Properties predicted by machine learning (not first-principles results):

According to ML-r2SCAN meta-GGA, BaInSn3 in I4mm, tetragonal (remark: without LO-TO splitting) has a highest-frequency Γ mode without LO–TO splitting of 167 1/cm. According to ML-r2SCAN+rVV10 with HSE06 band edges, orthorhombic Nb2C (011) deposited on trigonal CaIr2P2 (0001) (remark: this method failed a lab check) has an electron barrier height of 0.43 eV. At the ML-r2SCAN meta-GGA level, a-SiLaYOx (Si:La:Y = 41:36:23) (remark: a learned potential made the glass) shows an energy of formation (E_form) of -3.45 eV/atom. At the ML-r2SCAN meta-GGA level, an isolated Mn solute atom in Au shows a heat of solution ΔH_sol from the pure element of -0.88 eV.